formula & space group & case & method & remark & result \\
\hline
glassy Si$_{0.42}$Ti$_{0.24}$Y$_{0.21}$La$_{0.13}$O$_{1.83}$ & - & - & ML-DFT-r2SCAN & a learned potential made the glass & predicted bandgap with tail states 3.4 eV \\
Mg$_{3}$NbMn$_{8}$ & P3$_{1}$21, #152 & - & ML-DFT-r2SCAN & - & predicted band gap E$_{g}$ 0.0 eV \\
monolayer ZrSe2 on ZrSiTe & - & - & ML-r2SCAN+rVV10 with HSE06 band edges & this method failed a lab check & n-type barrier height 0.3 eV \\
ZnGa$_{3}$ON$_{3}$ & P1, #1 & substitutional Pt on the Ga site (Pt$_{\mathrm{Ga}}$) & an ML model of the study of a defect (r2SCAN, against HSE06's band edges) & further charges may be stable & E$_{form}$ (mid-gap Fermi level, growth conditions favoring the defect) 6.6 eV \\